Q: What is the ML-estimated transverse acoustic velocity of Cl2SeO3?
A: 1500 m/s.